Learned estimates of DFT results:

ML-DFT-r2SCAN gives the BAs(001)/HfGe2 interface an interface energy of 0.6 J/m². ML-DFT-r2SCAN gives the Si(110)/ScPd2Ga interface, with Be segregated at the interface an interface energy of 0.5 J/m². ML-DFT-r2SCAN gives HfGe on GaP(001) an interface energy of 0.5 J/m². ML-DFT-r2SCAN predicts that the BeTe(110)/Er5Si3 interface has an interface energy of -0.5 J/m². ML-DFT-r2SCAN gives Hf2Cu on In2AsP(110) an interface energy of -0.5 J/m². ML-DFT-r2SCAN gives the AlGaSb2(001)/ErAs interface an interface energy of 0.8 J/m². ML-DFT-r2SCAN gives TiGe2 on InAlP2(110) an interface energy of 0.9 J/m². ML-DFT-r2SCAN gives FeCo2Si on c-BN(001) an interface energy of 4.9 J/m².